Estimates, from a fitted model

For each compound: ML-estimated formation energy [eV/atom]; ML-estimated modulus of elasticity [GPa]
CeIr = -0.82 77
Cu₈SnS₆ = -0.31 67
rubidium disilicate = -2.87 61
vacancy-ordered double perovskite Rb₂TiI₆ = -1.26 15.2
CoH2CrO5 = -1.38 63
Ti₂Mn = -0.13 139
InO₂ = -1.53 175
CsReBi₂O₇ = -1.62 57